Neural-network predictions for known or invented materials (not first-principles results)

ML-r²SCAN+U+rVV10 run on Cs2KHg2Cl6 [#12] finished: estimated electronic band gap = 0.00 eV
ML-r²SCAN run on Ti3Cu3Pd4RuPt [#38] finished: ωp = 3.09 eV
ML-r²SCAN run on Ba4NaPuZn2S4F9 [P-1] finished: E_form = -3.09 eV atom⁻¹
ML-DD-RSH-CAM run on Cu2CdSiTe4 [#121], chromium substitutional on copper (Cr(Cu)) (remark: further charges may be stable) finished: charge-state transition level (+/0) referenced to the VBM = 0.78 eV